Estimates, from a fitted model

ML-estimated θ_D [K]:
Zr2Ni0.83Fe0.17, 224
YCr6Si6, 652
Ge2 Hf1 Mn2, 363
Ir0.69Sn0.31O2, 450
Hf0.86Ta0.14, 199
Nd1 Rh1 Sb1 (P6_3/mmc), 243
Ir0.91OSe, 295
Cu1 Ge1 Pt2, 236
BaAg2PbS4, 176
Gd1 O13 (Fm-3c), 252
C4 Nb1 V3 (R-3m), 892
Ag1 Al1 Ni3, 354
La3 Sb5 Sc1, 236
Al0.8Zn0.2, 388
B1 Li2 Ni3, 392
Mg1 Mo2 N1 Si2, 527
Mn2Co, 437
Eu2 Sr1, 123
La8 Re2 W4, 145
Al3 Pt1 Sr1 (I4mm), 317
Mg1 Mn1 O6 Sc2, 634
V2PO, 529
TbPd3Sn2 (Imma), 229
As1 Rb1 Sr1, 176
Al1 N3 Sr1 Zr1, 524
Co1 La1 O1 Sb1, 305
Cr1.5Fe0.5As, 354
Li1 N6, 337
Fe1 N1 P1, 825
Na5 Se6 Tb1, 209
RbRh2As2, 227
CaAu0.75Ir2.25Si7, 402